ML-PBE0 gives RbTcO4 (rubidium technetium oxide) (F-43m) an estimated band gap E_g of 6.10 eV.
ML-r2SCAN+D3 gives glassy Ge20As12S55Se13 (remark: a learned potential made the glass) an estimated E_gap (excl. tail states) of 2.25 eV.